Machine-learning estimates, not calculations

| compound | theory | separation work [J/m²] |
|---|---|---|
| cubic RuAl (111) with a tetragonal Y2BiO2 (101) overlayer | ML-r²SCAN+rVV10 | 2.44 |
| Im-3m W(110) on Fm-3m TiN(100) | ML-r²SCAN+rVV10 | 2.58 |